ML-estimated thermal conductivity λ (Ta4NdSe8): 0.69 W/(m K)